Estimates, from a fitted model

Columns: ML-estimated band gap [electron volts]; ML-estimated elastic modulus [GPa]; ML-estimated high-frequency dielectric constant; ML-estimated bulk modulus [GPa]
AgIn0.8Ga0.2Se2, 1.38 40.1 7.3 46
CoBaSF, 1.27 83 5.4 62
Cs3NbTe2S2, 2.41 16.5 4.21 14
Na4MgZr2Te6, 0.96 40.8 8.2 28
RbHgBiSe3, 1.36 30.6 7.8 22
PtV2O6F2, 1.90 68 4.58 43
ErRbSe3Zn, 2.54 44.7 5.2 30
Al5Cd4RbO12, 3.65 120 3.12 110
SrSb4S7, 1.50 43.4 9.8 32
Rb2CrPt3S6, 1.14 39.0 6.9 33
Ba0.3Cd0.7TeS3, 2.04 35.0 6.6 26
Al5KS8, 3.67 46.2 4.40 30
SmNaSe2, 2.85 60 5.5 39
Ba9Hf3Sn1.6Ge0.4Se19, 1.61 53 6.1 40
Hf0.97Zr0.03N1.33, 1.86 330 9.5 230
CsZnBiSe2.4Te0.6, 1.19 32.6 7.2 21
Sn0.13Ge0.87Se, 1.05 41.0 15.1 34
Sn7.5N3.2Si0.8Cl6, 2.12 33.7 5.8 25
AsSe4Cu3Br, 1.21 51 9.3 45
Na2MgGe2Se6, 2.35 31.1 5.1 24
TlMgS2, 2.00 47.9 6.4 40
W4In2SO14, 3.65 46.0 3.41 32
YbIn1.8Ga0.2S4, 1.59 63 6.6 61
SmNaBaS3, 3.29 66 4.81 46